Rough figures, taken from calculations and perturbed at random

According to approximate r2SCAN meta-GGA, interstitial Mn diffusion in rutile tin dioxide (#136) (q = +3, unpaired electrons: 4) has a migration barrier Em in the [0 0 1] direction of 0.76 eV. According to approximate HSE06 hybrid DFT, a Zr–La defect pair (Zr_Hf–La_Hf) in monoclinic hafnium oxide has a (0/-1) acceptor level above the valence band of 0.86 eV. At the approximate HSE06 hybrid DFT level, Al on In's site next to interstitial H in bixbyite In2O3 (Ia-3) shows a binding energy (Al_In× + Hᵢ• ⇌ (Al_In–Hᵢ)•, positive means attraction) of 0.46 eV. At the approximate r2SCAN meta-GGA level, vacancy-assisted diffusion of substitutional As on N sites in aluminum nitride (AlN) (q = +1) shows a migration barrier in the (0 0 1) plane of 4.95 eV.